According to ML-r²SCAN, Al5Ni4Zn in P4/mmm has an estimated band gap of 0.00 eV.